Neural-network predictions for known or invented materials (not first-principles results).

Compound	Space group	Method	Formation energy [eV/atom]
Sr$_3$La$_2$Cu$_2$AgO$_{12}$	C2/c	ML-DFT (r2SCAN)	-2.12
BaAsS$_3$	P$\bar{1}$	ML-r2SCAN+rVV10	-1.13
yttrium thorium aluminum silicide Y$_2$Th$_2$Al$_4$Si$_7$	P4/mbm	ML-DFT (r2SCAN)	-0.48
Li-Pd-In compound Li$_2$PdIn	P3	ML-DFT (r2SCAN)	-0.48